Machine-learning estimates, not calculations

According to ML-predicted r2SCAN+rVV10, a hexagonal YCo$_{5}$(10-10)/hexagonal Ti$_{5}$Si$_{3}$(10-10) stack has a work of separation W$_{sep}$ of 4.89 J m⁻².
According to ML-predicted r2SCAN+rVV10, an orthorhombic Zr$_{2}$Se(010)/trigonal Sb$_{2}$Te(0001) stack has a work of separation W$_{sep}$ of 1.83 J m⁻².
At the ML-predicted r2SCAN+rVV10 level, a tetragonal RuO$_{2}$(100)/cubic Cr(110) stack shows a work of separation W$_{sep}$ of 4.76 J m⁻².
At the ML-predicted r2SCAN+rVV10 level, a cubic AlAs(110)/tetragonal Ga$_{2}$AsP(100) [zincblende (110)] stack shows a work of separation W$_{sep}$ of 2.02 J m⁻².
According to ML-predicted r2SCAN+rVV10, P63/mmc Tc(0001) on Pnma GdScO3(110) (remark: this method failed a lab check: work of separation) has a work of separation W$_{sep}$ of 1.65 J m⁻².
At the ML-predicted r2SCAN+rVV10 level, Fd-3m Ti2C(100) on Immm V3B4(001) shows a work of separation W$_{sep}$ of 6.23 J m⁻².
According to ML-predicted r2SCAN+rVV10, Fd-3m LuIr2(100) on F-43m AlP(110) (remark: this method failed a lab check: work of separation) has a work of separation W$_{sep}$ of 2.54 J m⁻².
According to ML-predicted r2SCAN+rVV10, a Ba(110) coating on NbO(110) (niobium monoxide structure) (remark: this method has passed no lab check, and failed one on pairs that react) has a work of separation W$_{sep}$ of 1.82 J m⁻².
At the ML-predicted r2SCAN+rVV10 level, a rhombohedral Ba$_{3}$W$_{2}$O$_{9}$(01-12)/cubic ZnTe(110) stack shows a work of separation W$_{sep}$ of 0.49 J m⁻².
At the ML-predicted r2SCAN+rVV10 level, a cubic Pt(100)/cubic MgSe$_{2}$(100) stack (remark: this method failed a lab check: work of separation) shows a work of separation W$_{sep}$ of 2.17 J m⁻².
According to ML-predicted r2SCAN+rVV10, a cubic MgO(100)/trigonal Ge$_{2}$As$_{2}$Te$_{5}$(0001) stack has a work of separation W$_{sep}$ of 0.33 J m⁻².
According to ML-predicted r2SCAN+rVV10, a tetragonal W$_{2}$B(001)/tetragonal BaHI(001) stack (remark: this method failed a lab check: work of separation) has a work of separation W$_{sep}$ of 0.68 J m⁻².